A fitted model's guesses for real and hypothetical materials

MgMn3SeS4 (P-3m1); ML-DFT-r2SCAN; phonon zero-point energy EZP 35 meV per atom
ScYV2O8 (I-4m2); ML-DFT-r2SCAN; phonon zero-point energy EZP 73 meV per atom